{"formula": "BaIn2Se4", "sg": "Fddd", "case": "K on Ba's site", "xc": "ML-DD-RSH-CAM", "remark": "further charges may be stable", "charge-state transition level (−1/0) referenced to the VBM [eV]": 0.50}
{"formula": "CsNbO3 (cesium niobate)", "sg": "No. 160", "xc": "ML-r²SCAN", "static dielectric constant ε0": 20.9}
{"formula": "Co0.52Ni0.22Ga0.13B0.13 metallic glass", "xc": "ML-r²SCAN", "remark": "a learned potential made the glass", "volumetric mass density [g/cm^3]": 8.47}
{"formula": "F-43m NiMnSb(111) on P42/mnm MgF2(110)", "xc": "ML-r2SCAN+rVV10", "remark": "this method failed a lab check", "work of separation (WoS) [J m-2]": 0.64}
{"formula": "Al2P3N7", "sg": "No. 113", "xc": "ML-r²SCAN", "r2SCAN electronic dielectric constant": 4.29}
{"formula": "monolayer MoS2 on Bi(01-12)", "xc": "ML-r2SCAN+rVV10", "energy per unit area to separate the interface into unrelaxed slabs [J m-2]": 0.36}
{"formula": "(100) Co3Ni5Ru2Rh10 surface", "sg": "No. 44", "xc": "ML-r²SCAN", "E_vac − EF [eV]": 4.89}
{"formula": "SiBrF2", "sg": "P21/c", "xc": "ML-r²SCAN", "r2SCAN electronic dielectric constant": 2.34}
{"formula": "W3Mn–amorphous Al2O3 interface", "xc": "ML-r²SCAN", "remark": "a learned potential made the glass", "work per unit area to separate the interface without relaxation [J m-2]": 2.48}
{"formula": "MgCaMn(AsO4)2", "sg": "No. 14", "xc": "ML-r2SCAN+U and HSE06", "static dielectric constant ε0": 8.7}
{"formula": "Sr2SiO4 (strontium orthosilicate)", "sg": "No. 14", "case": "Al replacing Si", "xc": "ML-r2SCAN with HSE06 band edges", "remark": "further charges may be stable", "charge-state transition level (−1/0) referenced to the VBM [eV]": 1.43}
{"formula": "Ba3YIrO6", "sg": "No. 2", "xc": "ML-r²SCAN", "formation energy per atom [eV atom⁻¹]": -2.68}
{"formula": "(100) CdAl4O7 surface", "sg": "No. 15", "case": "from the bulk band edges", "xc": "ML-r²SCAN", "ionisation energy [eV]": 7.02}
{"formula": "junction between β-Ga1.75In0.25O3 and β-In0.5Al0.5GaO3 (substrate: β-AlGaO3(010))", "xc": "an ML model of a dielectric-dependent hybrid + SOC", "remark": "this method failed a lab check", "conduction band offset Ec(β-Al0.5In0.5GaO3) − Ec(β-In0.25Ga1.75O3) [eV]": 0.10}
{"formula": "(112) Sc5MgRu4 surface", "sg": "No. 123", "xc": "ML-RPBE", "DFT-RPBE adsorption energy E_ads of O [eV]": -2.34}
{"formula": "amorphous Si43Fe41Zr16 oxide", "xc": "ML-r2SCAN+rVV10", "remark": "a learned potential made the glass", "volumetric mass density [g/cm^3]": 3.66}
{"formula": "Fe(110) coating on wurtzite-structured AlN(11−20)", "xc": "ML-r2SCAN+rVV10 with HSE06 band edges", "Schottky barrier height for electrons [eV]": 2.76}
{"formula": "InGa3As4", "sg": "I-42m", "case": "interstitial H", "xc": "an ML model of the study of a defect (r2SCAN, against HSE06's band edges)", "remark": "further charges may be stable", "E_form (mid-gap Fermi level, growth conditions favoring the defect) [eV]": 1.93}
{"formula": "MgBeSe2", "sg": "No. 115", "xc": "ML-r2SCAN+rVV10", "electron effective mass m* [m0]": 0.34}
{"formula": "Fe0.55Nb0.24Ni0.13Zr0.08 metallic glass", "xc": "ML-r²SCAN", "remark": "a learned potential made the glass; the modulus is about 15% above a fully relaxed glass's", "Young modulus [GPa]": 125}
{"formula": "amorphous Sr41Si36Al23 oxide", "xc": "ML-r²SCAN", "remark": "a learned potential made the glass", "ΔEf [eV atom⁻¹]": -3.18}
{"formula": "Be3AsN", "sg": "No. 221", "xc": "ML-r²SCAN", "predicted Eg [eV]": 1.16}
{"formula": "ML Bi2Te3 on a Ru(10-11) electrode", "xc": "ML-r2SCAN+rVV10", "energy per unit area to separate the interface into unrelaxed slabs [J m-2]": 2.98}
{"formula": "(001) Mg3Rh3Ga surface", "sg": "No. 65", "xc": "ML-LDA", "surface energy γ [J m-2]": 1.56}